Surrogate-model predictions

α-Al2O3 (R-3c), N_O-Ta_Al complex / surrogate HSE06 (remark: shallow levels aren't counted) / 0/-1 ionization level above the VBM 6.66 eV
wurtzite GaN (P63mc), 1NN complex of a single Ag atom replacing Ga with Li substituting for Ga / ML-predicted HSE06 (remark: shallow levels aren't counted) / (-3/-4) level measured from the valence band maximum 2.92 eV